Surrogate-model predictions

At the surrogate r2SCAN+rVV10 level, cubic NbO (100) grown on cubic GaSb (100) (remark: this method failed a lab check: work of separation) shows an ideal work of separation of 2.51 J m-2.
At the surrogate r2SCAN+rVV10 level, cubic ScSb (100) grown on face-centered cubic Pd (111) shows an ideal work of separation of 2.91 J m-2.
According to surrogate r2SCAN+rVV10, trigonal Tm$_{2}$O$_{2}$S (0001) grown on orthorhombic CsS (101) has an ideal work of separation of 0.26 J m-2.
According to surrogate r2SCAN+rVV10, cubic YZn (110) grown on tetragonal CoPt (101) has an ideal work of separation of 3.7 J m-2.
At the surrogate r2SCAN+rVV10 level, I4/mmm Bi2O2Se(112) on Cmcm InPO4(010) shows an ideal work of separation of 1.27 J m-2.
According to surrogate r2SCAN+rVV10, orthorhombic Cu$_{3}$Sn (100) grown on α-GaF$_{3}$ (01$\bar{1}$2) (remark: this method failed a lab check: work of separation) has an ideal work of separation of 0.46 J m-2.
At the surrogate r2SCAN+rVV10 level, hexagonal Pt$_{2}$Si$_{3}$ (0001) grown on hexagonal YB$_{2}$ (10$\bar{1}$1) shows an ideal work of separation of 3.11 J m-2.
According to surrogate r2SCAN+rVV10, FeSi-type PdGa (110) grown on distorted antiperovskite Ca$_{3}$AsN (100) (remark: this method failed a lab check: work of separation) has an ideal work of separation of 2.29 J m-2.
According to surrogate r2SCAN+rVV10, β-Li$_{3}$Sb (111) grown on chalcopyrite-type CuPN$_{2}$ (100) has an ideal work of separation of 2.41 J m-2.
According to surrogate r2SCAN+rVV10, tetragonal WSi$_{2}$ (110) grown on orthorhombic Ni$_{3}$B (010) has an ideal work of separation of 4.97 J m-2.
According to surrogate r2SCAN+rVV10, orthorhombic PtSi (100) grown on t-ZrO$_{2}$ (001) (remark: this method failed a lab check: work of separation) has an ideal work of separation of 1.31 J m-2.
At the surrogate r2SCAN+rVV10 level, P63/mmc Ru(10-10) on P63/mcm Hf5Ge3(10-11) shows an ideal work of separation of 5.01 J m-2.